{"compound": "monolayer phosphorene on As(01-12)", "method": "ML-r²SCAN+rVV10 with HSE06 band edges", "remark": "this method failed a lab check", "Schottky barrier to the conduction band [eV]": 0.61}
{"compound": "monolayer PtS2 on Ag(111)", "method": "ML-r²SCAN+rVV10 with HSE06 band edges", "remark": "this method failed a lab check", "Schottky barrier to the conduction band [eV]": 0.81}
{"compound": "monolayer GaS/RhTe₂ interface", "method": "ML-r²SCAN+rVV10 with HSE06 band edges", "remark": "this method failed a lab check", "Schottky barrier to the conduction band [eV]": 1.34}
{"compound": "monolayer GeS/Sn(100) interface", "method": "ML-r²SCAN+rVV10 with HSE06 band edges", "remark": "this method failed a lab check", "Schottky barrier to the conduction band [eV]": 1.02}